formula & symmetry & case & functional & remark & result \\
\hline
WAs & I4₁md, no. 109 & - & ML-r²SCAN & - & electrical resistivity at 300 K 41.8 uOhm cm \\
SrLaSbTe & R3m, no. 160 & La-site Hf, at the defect's most favorable μ limit & ML-r2SCAN+rVV10 with HSE06 band edges & further charges may be stable & midgap formation energy 0.78 eV \\
MoO2Br2 & Cm & - & ML-HSE & without LO-TO splitting & maximum zone-center phonon frequency (no LO-TO splitting) 928 cm^-1 \\
bixbyite-type Y₂O₃(110) covered by Ce(001) & - & - & ML-r2SCAN+rVV10 with HSE06 band edges & - & φ_Bn 1.19 eV \\
InCu₃Te₄Pd₅ & Pm-3m, no. 221 & - & ML-PBEsol+SOC & - & electrical resistivity at 300 K 41.5 uOhm cm \\
C₁₅H₁₃ClN₄O₂ & P-1, no. 2 & - & ML-r2SCAN+rVV10 & - & average electron effective mass 7.8 m0 \\
AlAs₁₋ₓPₓ (x = 0.6875)–AlₓGa₁₋ₓAs (x = 0.6875) heterointerface (substrate: GaAs(001)) & - & - & ML-HSE06+SOC & this method failed a lab check & valence band offset (AlAs₀.₃₁₂₅P₀.₆₈₇₅ relative to Al₀.₆₈₇₅Ga₀.₃₁₂₅As) -0.41 eV \\
amorphous La–Zr–O (34.8 at.% La, 4.3 at.% Zr and 60.9 at.% O) & - & - & ML-r2SCAN+rVV10 & a learned potential made the glass & E_form -3.68 eV atom⁻¹ \\